We used a machine-learned model to estimate what the named method would give for every value below; these are not calculations or measurements. Some random noise has been added.

Using estimated DFT-r2SCAN, we find that the solute segregation energy (energy with the dopant at its preferred interface site less that with it in the semiconductor) for a single selenium atom replacing Ge at the yttrium monosilicide/germanium(110) interface (remark: an idealized interface) is about -3.12 eV.
Estimated binding energy (positive if they attract) (between neutral defects) for a substitutional Fe impurity at the Zn site adjacent to Ti at an interstitial site in ZnTe (estimated DFT-HSE06): about 2.7 eV.
The predicted neutral-interstitial binding energy for interstitial palladium added to the dopant-decorated vacancy Si2V in diamond-cubic Ge, using estimated DFT-HSE06, is 3.7 eV.
For Pd in an interstitial position next to substitutional Mg in germanium (Ge), the estimated DFT-HSE06 binding energy (positive if they attract) (between neutral defects) is 1.6 eV.
The predicted interfacial segregation energy (energy at the preferred interface site, taking the semiconductor interior as zero) for a single carbon atom replacing Si at the Y0.9Hf0.1O1.55/SiGe3(001) interface (remark: an idealized interface; a learned potential made the glass), using estimated DFT-r2SCAN, is -1.5 eV.
If you need the E_b (neutral pair from neutral constituents, > 0 is attractive) for Hf on Si's site next to Mo on Si's site in diamond cubic Si (Fd-3m), estimated DFT-HSE06 gives 2.3 eV.
The dopant segregation energy (positive if the dopant prefers the semiconductor interior to every interface site) for boron at a site normally held by Si at the interface between ZrCr2 (relaxed from COD 1524738) and silicon(100) (remark: an idealized interface), according to estimated DFT-r2SCAN, is -0.8 eV.
